A fitted model's guesses (not simulated directly):

Crystal & Symmetry & System & Method & Remark & Result \\
\hline
Au3PdBa2 & Pmm2, no. 25 & (120) surface & ML-r2SCAN & - & surface energy σ 0.6 J/m2 \\
ruthenium(10-10)/1L-GaS junction & - & - & ML-r²SCAN+rVV10 & - & work of adhesion W_adh for rigid separation 1.4 J/m2 \\
Ir3Ho2Dy2 & I213, no. 199 & - & ML-r2SCAN & 4f levels left out & predicted bandgap 0.0 eV \\
Ti6Zr12P3C4N8 & Imm2, no. 44 & - & ML-r2SCAN & - & K0 218 GPa \\
amorphous Si1O0.44N1.04 on GaAs & - & - & ML-r²SCAN with hybrid band edges & a learned potential made the glass; this method failed a lab check & electron tunneling barrier 2.7 eV \\
Sr2KF5 & Immm, no. 71 & - & ML-r2SCAN & - & effective hole mass 8 m_0 \\
Nb2Cr5BMo4 & Cm, no. 8 & - & ML-r2SCAN & - & elastic shear modulus 113 GPa \\
titanium disulfide/1L-PbI2 junction & - & - & ML-r²SCAN+rVV10 & - & work of adhesion W_adh for rigid separation 0.2 J/m2 \\
BaZn2Y2Cu2PtO10 & Cm & - & ML-r²SCAN+U & - & K0 133 GPa \\
Sc4Sr5 & C2/m, no. 12 & - & ML-r2SCAN & - & unscreened plasma frequency 1.3 eV \\
1T-TaSe2/1L-WSe2 junction & - & - & ML-r²SCAN+rVV10 & - & work of adhesion W_adh for rigid separation 0.3 J/m2 \\
amorphous 75.8SiO2–11.8Y2O3–6.2B2O3–6.2Al2O3 (mol%) & - & - & ML-r²SCAN+rVV10 & a learned potential made the glass & Young's modulus E 72 GPa \\